Machine-learning estimates, not calculations

[surrogate r²SCAN+rVV10] RuAl(110) on La2SiO5(−101) (X1 oxyorthosilicate type) (remark: this method failed a lab check: a work of adhesion's change between two substrates): work of separation (WoS) = 1.2 J/m2